These calculated values have been blurred a little, so none is exact.

The value we adopt for the approximate HSE06 + SOC electron barrier from the first layer into the second of Al0.6875Ga0.3125N/Al0.4375Ga0.5625N on Al0.625Ga0.375N(0001) is -0.4 eV.
In the approximate HSE06 + SOC description of the junction between AlAsSb (Sb fraction 0.75) and InAsSb (Sb fraction 0.1875) on a (001) InAs substrate, the electron barrier from the first layer into the second is about -1.40 eV.
If you need the electron barrier from the first layer into the second for the junction between InAs and AlGaSb (Al fraction 0.6875) on a (001) Al0.375Ga0.625Sb substrate, approximate HSE06 + SOC gives about 1.52 eV.
Within the approximate HSE06 + SOC approximation, the electron barrier from the first layer into the second for the junction between SiSn (Sn fraction 0.125) and Si0.28125Ge0.65625Sn0.0625 on a (001) Si0.25Ge0.75 substrate takes the value about 0.36 eV.
Using approximate HSE06 + SOC, we find that the electron barrier from the first layer into the second for the junction between InP and In0.1875Al0.75Ga0.0625As on a (001) InP substrate is about 0.62 eV.
Here the electron barrier from the first layer into the second for the junction between CdSeTe (Te fraction 0.6875) and CdTe on a (001) CdTe substrate is given by approximate HSE06 + SOC as about 0.3 eV.
Within approximate HSE06 + SOC, the electron barrier from the first layer into the second for the junction between In0.0625Al0.9375As0.9375P0.0625 and AlGaAs (Al fraction 0.5625) on a (110) Al0.5625Ga0.4375As substrate comes to about 0.39 eV.
For the junction between InAsP (P fraction 0.4375) and Cd0.5625Mg0.4375S0.0625Se0.9375 on a (110) InP substrate (remark: this method failed a lab check: barrier for electrons), the electron barrier from the first layer into the second expected from approximate HSE06 + SOC is 0.50 eV.
For the junction between GaPSb (Sb fraction 0.25) and GaAs on a (001) GaAs substrate, approximate HSE06 + SOC gives the electron barrier from the first layer into the second as about -0.63 eV.
